| Crystal | Symmetry | System | Theory | Remark | Result |
|---|---|---|---|---|---|
| Ca[B(OH)4]2 | Cmcm, No. 63 | - | ML-r2SCAN meta-GGA | - | me* 0.55 m₀ |
| Ni4B3–β-Ga2O3(100) interface | - | - | ML-r²SCAN with HSE06 band edges | this method failed a lab check | Ec − EF at the interface 0.32 eV |
| Ba2BiAlSe5 | Pnma, No. 62 | (101) surface plane | ML-r²SCAN+rVV10 | - | valence band maximum below the vacuum level 4.95 eV |
| La2CoSb3 | Pnma, No. 62 | (100) surface plane | ML-r²SCAN+rVV10 | - | E_surf 0.94 J m-2 |